Learned estimates of DFT results for possibly hypothetical materials (not simulated directly).

1. Ca2RuAuCr (P4/mmm): ML-r2SCAN+rVV10 lowest plasmon energy ħω_pl 9.6 eV
2. U2PSe (R3m): ML-DFT (r2SCAN) lowest plasmon energy ħω_pl 16.3 eV